Approximate values: calculated results with some random noise added.

Note that the approximate HSE06 hybrid DFT association energy (neutral defects, positive if bound) for the F_{O}–N_{O} complex in α-SnO is 0.8 eV.
When the Sc_{Si}–O_{i} complex in 4H-SiC (#186) is treated with approximate HSE06 hybrid DFT, the association energy (neutral defects, positive if bound) is 1.6 eV.
The approximate HSE06 hybrid DFT data give the association energy (neutral defects, positive if bound) for the Ga_{Zr}–Hf_{Zr} complex in monoclinic ZrO2 as 0.36 eV.
With the approximate HSE06 hybrid DFT functional, the association energy (neutral defects, positive if bound) for the Mg_{B}–S_{N} complex in BN (#216) works out to about 5.3 eV.
The approximate HSE06 hybrid DFT prediction for the association energy (neutral defects, positive if bound) of the Ga_{Sn}–K_{Sn} complex in tetragonal SnO is about 0.48 eV.
The value we adopt for the approximate HSE06 hybrid DFT association energy (neutral defects, positive if bound) of the Al_{Hf}–H_{i} complex in baddeleyite-type HfO2 is about 6.01 eV.
With exchange and correlation described by approximate HSE06 hybrid DFT, the association energy (neutral defects, positive if bound) for the As_{Te}–In_{Cd} complex in zinc-blende CdTe is about 1.94 eV.
Entry for Mg on Hf's site next to Ta on Hf's site in monoclinic HfO2 (P21/c): approximate HSE06 hybrid DFT association energy (neutral defects, positive if bound) = 3.19 eV.
The value we adopt for the approximate HSE06 hybrid DFT association energy (neutral defects, positive if bound) of the N_{Te}–N_{Te} complex in cubic ZnTe (remark: a lower state of N_Te–N_Te(-1) may be missing) is -0.2 eV.
Estimated association energy (neutral defects, positive if bound) for B on N's site next to Mg on B's site in h-BN (P63/mmc) (approximate HSE06 hybrid DFT): about 3.4 eV.
Approximate HSE06 hybrid DFT predicts the association energy (neutral defects, positive if bound) for the F_{O}–V_{O} complex in rutile SnO2 (#136) to be about 0.7 eV.
Within the approximate HSE06 hybrid DFT approximation, the association energy (neutral defects, positive if bound) for Al on Ge's site next to N on O's site in α-quartz GeO2 (P3121) takes the value about 1.1 eV.
Using approximate HSE06 hybrid DFT, we find that the association energy (neutral defects, positive if bound) for the Cl_{O}–S_{O} complex in wurtzite ZnO (#186) is about -0.24 eV.
Note on Ta on W's site next to a vacancy of Se in 2H-WSe2 (P63/mmc): association energy (neutral defects, positive if bound) with approximate HSE06 hybrid DFT is 0.37 eV.
